Surrogate-model predictions

HfO2 (Pca21), La on Hf's site next to P on Hf's site / estimated HSE06 (remark: shallow levels aren't counted) / charge-state transition level (0/+1) referenced to the VBM: 0.78 eV